| compound | functional | remark | estimated Tauc bandgap Eg [eV] |
|---|---|---|---|
| a-Te₀.₃₈Ge₀.₃₁Se₀.₃₁ | ML-r²SCAN with HSE06's shift | a learned potential made the glass; this method failed a lab check | 0.8 |
| a-Zr₀.₄La₀.₂₅Lu₀.₂₁Ba₀.₁₄O₁.₆₃ | ML-r²SCAN with HSE06's shift | a learned potential made the glass; this method failed a lab check | 5.2 |